Neural-network predictions (not first-principles results).

ML-r2SCAN meta-GGA gives the (110) facet of Cr2Mo4PO15 (C2/m, No. 12) an E_vac − EF of 5.87 eV.

ML-HSE06+D3 predicts that LuMgGa3Te3S4 (P-3m1, No. 164) has a predicted VBM–CBM gap of 2.12 eV.

ML-r2SCAN meta-GGA gives YSeS (Immm) a bulk modulus B of 61 GPa.

ML-r²SCAN+rVV10 predicts that RbTlSe (P21/m, No. 11) has an effective mass of electrons of 0.45 m₀.

ML-r²SCAN with HSE06 band edges gives F on O's site in BaLa2ZnO5 (I4/mcm) (in the growth that favours it most) (remark: further charges may be stable) a defect formation enthalpy with the Fermi energy at midgap of -0.01 eV.

ML-r2SCAN meta-GGA gives Mg2Sc5InFe4Au4 (Imma) a predicted VBM–CBM gap of 0.00 eV.

ML-r2SCAN meta-GGA gives AgBiSe2 (R-3m) an ε∞ of 19.7.

ML-HSE06 hybrid DFT gives Co3In3P4 (Pm, No. 6) a predicted VBM–CBM gap of 0.00 eV.

an ML model of a dielectric-dependent hybrid + spin-orbit coupling gives NaNb0.75Sb0.25O3/K0.5Ag0.5Ta0.5Nb0.5O3, (001) orientation, at the in-plane lattice constant of BiGa0.75Sc0.25O3 (remark: this method failed a lab check) a valence band discontinuity ΔEv (positive if higher in NaNb0.75Sb0.25O3) of -0.72 eV.

an ML model of the study of adsorption in HSE06+D4 (starting from r²SCAN's structures) gives the (110) surface of FeTiN2 (P4/nmm) a N adsorption energy (HSE06+D4) of 0.81 eV.

ML-r²SCAN on a learned potential's paths predicts that Y_i migration in Y2Cu2O2TeS (P4/mmm, No. 123) (ion charge: 1, path: the easiest) has a barrier height for migration of 1.45 eV.

ML-r2SCAN meta-GGA predicts that BiHgGaS4 (Imma, No. 74) has an effective mass of electrons of 0.192 m₀.

ML-r2SCAN meta-GGA gives the (111) facet of YAlSi (Cmcm, No. 63) an E_vac − EF of 3.91 eV.

ML-r2SCAN meta-GGA gives the Pt(Bi) alloy at 800 K a free energy of grain boundary segregation of -0.67 eV.

ML-r²SCAN+rVV10 predicts that RbTlSnBr4 (I4mm, No. 107) has a predicted VBM–CBM gap of 1.30 eV.

ML-r²SCAN+rVV10 gives P4/mmm PdHg(101) grown on P63/mmc Sr(0001) (remark: this method failed a lab check) a work of separation (WoS) of 1.97 J/m^2.

ML-r²SCAN+rVV10 gives Ca2MgSbAs (Cmc21, No. 36) (at T = 300 K) a lattice contribution to thermal conductivity in the isotopically pure limit of 2.78 W/m-K.

ML-r²SCAN+rVV10 predicts that Lu0.74Ga0.26OxNy glass (N/(N+O) = 0.4) (remark: a learned potential made the glass) has a mass per unit volume of 8.68 g/cc.

ML-r²SCAN+U predicts that FeNbO2F4 (C2, No. 5) (at T = 300 K) has a lattice contribution to thermal conductivity in the isotopically pure limit of 3.15 W/m-K.

ML-r2SCAN meta-GGA predicts that the (010) facet of HfZr2O6 (Pbcn, No. 60) has a surface energy σ of 1.50 J/m^2.

ML-r2SCAN meta-GGA predicts that the (20-21) facet of RbCaP3O9 (P-6c2, No. 188) has a surface energy σ of 0.79 J/m^2.

ML-r²SCAN+rVV10 gives Fe(110) on SnO2(101) (rutile structure) (remark: this method failed a lab check) an interfacial cleavage energy of 2.95 J/m^2.

an ML model of a dielectric-dependent hybrid + spin-orbit coupling gives β-Al1.5Ga0.5O3/β-Al0.75In0.25GaO3, (010) orientation, at the in-plane lattice constant of β-Ga2O3 (remark: this method failed a lab check) a conduction band discontinuity ΔEc (positive if higher in β-Al0.75In0.25GaO3) of -0.95 eV.

ML-HSE06 hybrid DFT gives Y2O3/TiO2-doped SiO2 glass (13.6 mol% Y2O3 and 8 mol% TiO2) (remark: a learned potential made the glass) a predicted band gap including tail states of 4.92 eV.